Machine-learning estimates, not calculations

4H-SiC, Cl on Si's site next to interstitial Na by ML-estimated HSE06 -> binding energy with the Fermi level at mid-gap 0.28 eV
cuprite Cu2O, tungsten on the copper site beside chlorine substituting for oxygen by ML-HSE06 -> binding energy (positive if they attract) (Fermi level at the conduction band's bottom) 0.36 eV